Rough figures, taken from calculations and perturbed at random

* monoclinic ZrO2, Mg–N complex (Mg_Zr–N_O): approximate HSE06 transition level ε(2+/+) measured down from the CBM 2.93 eV